Surrogate-model predictions

[estimated HSE06] zinc-blende SiGe, nearest-neighbour pair of an empty Ge lattice site and Mg at a site normally held by Si, an ordered alloy (remark: shallow levels aren't counted): energy of the 0/-1 transition above the valence band top = 0.33 eV
[ML-estimated HSE06] monoclinic ZrO2 (P21/c), B_Zr-Fe_i pair (remark: shallow levels aren't counted): position of the -2/-3 level above the VBM = 5.02 eV
[estimated HSE06] w-AlN, Fe on Al's site next to Li on Al's site (remark: shallow levels aren't counted): thermodynamic -1/-2 level above the valence band = 1.94 eV
[ML-HSE06] monoclinic HfO2, Al on Hf's site next to interstitial Cu (remark: shallow levels aren't counted): energy of the +2/+1 transition above the valence band top = 0.81 eV
[ML-predicted HSE06] β-Si3N4, B substituting for Si paired with Mn substituting for Si (remark: shallow levels aren't counted): ε(0/-1) referenced to the valence band edge = 1.87 eV
[estimated HSE06] 2H-WS2, nearest-neighbour configuration of substitutional Sr on the W site and a single Li atom replacing W (remark: shallow levels aren't counted): position of the -1/-2 level above the VBM = 1.07 eV
[surrogate HSE06] wurtzite GaN (P63mc), interstitial C next to interstitial Ga (remark: shallow levels aren't counted): transition level for +3/+2 relative to the VBM = 1.1 eV
[estimated HSE06] 2H-WSe2 (P63/mmc), Be on W's site next to Sn on W's site (remark: shallow levels aren't counted): transition level above valence band (0/-1) = 0.33 eV